- trigonal Lu12Ti8SiO36 [#143]: ML-r²SCAN static dielectric constant 25